Estimates, from a fitted model

Columns: ML-estimated Young's modulus [GPa]; ML-estimated average atomic volume [Å³]
ZnN0.03O0.97, 117, 12.0
Ta0.54Fe0.074Sb0.296Al0.09, 177, 18.7
CrH3, 145, 6.8
Er3Si2, 137, 23
NiB2, 294, 7.7
Fe2ErSi4, 222, 14.3
Ga6O, 93, 19.2
Nb0.43V0.57C, 485, 10.0
AgWBrO5, 42.4, 14.8
MnI13, 13.2, 45
Hf3AlCN, 300, 14.6
Zn2.99Hf0.01As1.5Bi0.5 (P-3m1), 59, 21
Zr2NGe, 229, 15.6
Ti0.36Ta0.43V0.147Cr0.063C, 490, 10.5
TaTi4C4O, 419, 10.6
OSi0.12C5.88 (R-3m), 125, 11.0
TaFe1.3V0.7, 256, 13.8
Ni0.7Rh2.3Al1.1C1.8, 207, 11.3
Mn3B2, 349, 9.1
Er0.667Yb0.667Lu0.667Si1.94Ge0.06O7, 194, 12.5
Ti0.02V0.98C, 449, 9.3
As2S2.7O0.3, 26.8, 24
Ti0.88In0.12, 130, 17.9
Al2ZnTi3N, 252, 13.9